Rough figures, taken from calculations and perturbed at random

When Ge migration by the interstitial mechanism in Cu2O (Pn-3m) (cuprite, charge +2) is calculated with approximate HSE06, the Em (3D) is 0.34 eV.
When Al on Hf's site next to La on Hf's site in HfO2 (Pca21) is calculated with approximate HSE06 (remark: the host may rearrange around Al_Hf–La_Hf(0)), the E_bind (isolated defects minus complex) for Al_{Hf}^{×} + La_{Hf}^{×} ⇌ (Al_{Hf}-La_{Hf})^{×} is 1.2 eV.
When the As_{B}-C_{As} complex in c-BAs is calculated with approximate HSE06 (remark: As_B–C_As can rearrange into a lower defect), the E_bind (isolated defects minus complex) for As_{B}^{×} + C_{As}′ ⇌ (As_{B}-C_{As})′ is 1.27 eV.
When migration of the fluorine interstitial in ZrSiO4 (I41/amd, #141) (zircon-type, +1 charge state) is calculated with approximate r2SCAN (remark: At the highest saddle the closed shell isn't the lowest electronic state), the E_mig along [0 1 0] is 2.07 eV.